Estimates, from a fitted model

For each compound: ML-estimated band gap [eV]; ML-estimated Young modulus [gigapascals]
Cu$_3$As$_{0.6}$P$_{0.4}$Se$_4$ 0.90, 67
BeS$_{0.05}$O$_{0.95}$ 8.50, 320
Co$_{0.85}$Fe$_{0.15}$Si$_3$P$_3$ 1.36, 220
B$_3$Mg$_2$O$_7$Rb 6.63, 90
LiPrS$_2$ 2.87, 78
CsMgAsSe3 1.93, 26
InCuSe$_{0.21}$S$_{1.79}$ 1.37, 68
SnH$_5$I$_{1.96}$CBr$_{1.04}$N$_2$ 1.82, 14
Ag$_{21}$As$_3$GaKSe$_{20}$ 1.28, 26
Cs$_2$Sn$_{0.89}$In$_{0.2}$I$_{5.8}$ 1.17, 13
Sm$_3$Mg$_{0.5}$GeS$_{6.99}$Te$_{0.01}$ 2.54, 80
CsTb$_{1.5}$Tm$_{0.5}$Ag$_3$Te$_5$ 1.15, 44
Al$_{0.25}$In$_{0.75}$N 1.80, 180
GeS0.77Te0.23 0.98, 45
Ag$_{0.4}$Na$_{0.6}$As$_{15}$ 1.08, 43
LaLiO$_6$Te$_2$ (Pbca, No. 61) 3.95, 65